Machine-learning estimates, not calculations

| formula | symmetry | system | method | binding energy (positive if they attract) (Co_i(-1) + O_i(-2) → Co_i–O_i(-3)) [eV] |
|---|---|---|---|---|
| monoclinic hafnium oxide | P21/c | interstitial cobalt next to the oxygen self-interstitial | surrogate HSE06 | 0.12 |